Values estimated by a neural network for real and hypothetical materials

Sn20Ga5Te55S20 glass (at.%); ML-r²SCAN with HSE06's shift (remark: a learned potential made the glass; this method failed a lab check); predicted Eg (Tauc) 0.4 eV
Aea2 Si2CN4(100) on P21/c LaVO4(010); ML-r²SCAN+rVV10 (remark: this method failed a lab check); W_sep 1.4 J m-2